Surrogate-model predictions for known or invented materials (not calculations).

At the ML-DFT (r2SCAN) level, hexagonal MoNi3Zr2 (10-11) (#194) shows a surface energy of 2.31 J m⁻².
At the ML-DFT (r2SCAN) level, the (201) surface of Fe6RhIr (P4/mmm) shows a surface energy of 2.59 J m⁻².
At the ML-r2SCAN+rVV10 level, orthorhombic Rb3TlAsAuSe5 (001) (#62) shows a surface energy of 0.27 J m⁻².
At the ML-DFT (r2SCAN) level, the (102) surface of PtCoAl2 (P4/mmm) shows a surface energy of 1.75 J m⁻².